Sc4HfP5 (P63/mmc); ML-DFT (r2SCAN); plasma frequency: 3.07 eV
NaBaTaWO6 (F-43m, cubic), neutral vacancy on the O sublattice, O-rich; ML-DFT (r2SCAN); formation energy: 6.43 eV